Estimates, from a fitted model

Columns: ML-estimated characteristic Debye temperature [K]; ML-estimated bulk modulus [GPa]
Sr2Sb3(AsO)2, 216 44.9
Pt$_2$Sc, 294 200
In$_5$ScGd, 205 64
TmIr3Si2, 342 225
Ir$_3$Ga$_2$Ce, 310 186
P$\bar{6}$2m GdAu$_{0.85}$Al$_{0.15}$Mg, 207 65
Ir$_{0.08}$Pd$_{0.92}$Sn$_4$, 218 74
MgLuS$_4$, 321 69
Zr4Zn2O, 317 133
ReTaBa$_2$O$_6$, 402 184
Ru$_2$Hf, 311 243
Nb$_3$LiCs$_4$O$_{10}$, 224 33.8
YCu4Pd, 321 125
Fe$_{0.9}$Co$_{0.1}$, 440 157
BiNb$_4$S$_8$, 287 77
Mg$_2$BaAs$_2$, 318 44.8
Ho$_2$BaSe$_4$, 224 56
CuHfCsSe$_3$, 179 35.8
Co$_{12}$Y$_2$B$_7$, 566 214
InSi$_2$Au$_2$, 220 103
Sr$_8$Ga$_{8.16}$Cu$_{37.84}$, 290 80
EuNiC2, 372 103
PdSn$_2$Hf, 237 116
YGe6, 326 76